These calculated values have been blurred a little, so none is exact.

For a system consisting of v_Si–O_i in beta-silicon nitride (remark: v_Si–O_i(0) can rearrange into a lower defect; v_Si–O_i can rearrange into a lower defect; v_Si can rearrange into a lower defect), the approximate HSE binding energy (neutral pair from neutral constituents, isolated defects minus complex) is about 2.5 eV.
The table lists the approximate PBE0 binding energy (Li_Ga (q = 0) + N_O (q = +2) -> (Li_Ga-N_O) (q = +2), isolated defects minus complex) for Li on Ga's site next to N on O's site in β-Ga2O3 (C2/m) as about 3.3 eV.
For Be_Al–Ti_Al in aluminum nitride, approximate HSE gives the binding energy (neutral pair from neutral constituents, isolated defects minus complex) as about 3.05 eV.
For a system consisting of RhSi on O-terminated diamond(110) (remark: this method failed its lab check), the approximate r²SCAN with HSE06 band edges electron injection barrier is 2.71 eV.
This section concerns NaCl(100) deposited on Cu2WS4(001), whose valence band step from the substrate to the film in approximate r²SCAN+rVV10 with HSE06 band edges is -1.1 eV.
Result for the Si0.5Ge0.5/Ge(001) heterojunction with an interfacial Ge or Si atom replaced by Pb (1.55×10¹⁴ atoms/cm²) (remark: the alloy is an ordered stand-in), approximate HSE level, ΔE_seg (Si0.5Ge0.5 bulk → interface): about -0.05 eV.
Next is Sb substituting for Si in atomic plane 5 of the interface between amorphous Ni0.50(Si,Ge)0.50 and Si0.5Ge0.5 (site 2, coordinated by 3 Ge and 1 Si, sample 4), where approximate r²SCAN (VASP, relaxed) puts the energy of segregation from the bulk at about -0.75 eV.
Note on AuIn2(111)/ML h-BN: unrelaxed W_sep with approximate r²SCAN+rVV10 is about 0.22 J/m².
At the approximate r²SCAN+rVV10 level, the work of separation (WoS) for a Ti(0001)/YF3(111) stack (remark: this method failed a lab check: a work of adhesion's change between two substrates) is 1.53 J/m².
The binding energy (N_O (q = -1) + v_La (q = -3) -> (N_O-v_La) (q = -4), isolated defects minus complex) obtained with approximate r²SCAN for N on O's site next to a vacancy of La in rhombohedral LaAlO3 (R-3c) is -0.59 eV.
